Estimates for ideal, clean interfaces

hexagonal molybdenum monocarbide (11-20)/L12 trinickel silicide (110) by ML-estimated r2SCAN+rVV10 → work of interfacial separation 4.56 J/m2
cubic calcium(100)/TiSi2-type RuAl2(001) by ML-estimated r2SCAN+rVV10 (remark: this method failed a lab check: work of separation) → work of interfacial separation 2.01 J/m2
cubic niobium-tin(111)/hexagonal carbon(0001) by ML-estimated r2SCAN+rVV10 → work of interfacial separation 0.88 J/m2
L12 trinickel silicide (110)/D03 triiron aluminide (110) by ML-estimated r2SCAN+rVV10 → work of interfacial separation 4.6 J/m2
cubic YZn(110)/orthorhombic YGe3(010) by ML-estimated r2SCAN+rVV10 → work of interfacial separation 2.72 J/m2
cubic lanthanum hexaboride (111)/fcc silver(110) by ML-estimated r2SCAN+rVV10 → work of interfacial separation 1.41 J/m2
orthorhombic chrome carbide (101)/tetragonal V3B2(100) by ML-estimated r2SCAN+rVV10 → work of interfacial separation 5.35 J/m2
cubic vanadium nitride (100)/fcc platinum(110) by ML-estimated r2SCAN+rVV10 → work of interfacial separation 2.71 J/m2
orthorhombic Fe3Al2Si4(021)/orthorhombic YGe3(001) by ML-estimated r2SCAN+rVV10 → work of interfacial separation 2.28 J/m2
fcc copper(111)/cubic trimolybdenum silicide (111) by ML-estimated r2SCAN+rVV10 → work of interfacial separation 3.45 J/m2
P4/mmm NbIr(100) on P-3m1 HfTe2(0001) by ML-estimated r2SCAN+rVV10 → work of interfacial separation 1.58 J/m2
C15 ScNi2(111)/hexagonal LaZn5(10-10) by ML-estimated r2SCAN+rVV10 → work of interfacial separation 3.18 J/m2
titanium disilicide (010) (Cmcm)/cubic LaPb3(111) by ML-estimated r2SCAN+rVV10 → work of interfacial separation 2 J/m2
cubic YZn(110)/cubic Mo3Ge(100) by ML-estimated r2SCAN+rVV10 → work of interfacial separation 3.19 J/m2
orthorhombic platinum digermanide (101)/cubic potassium bromide (110) by ML-estimated r2SCAN+rVV10 (remark: this method failed a lab check: work of separation) → work of interfacial separation 0.38 J/m2
tetragonal Nb4O5(101)/rutile iridium oxide (100) by ML-estimated r2SCAN+rVV10 → work of interfacial separation 3.26 J/m2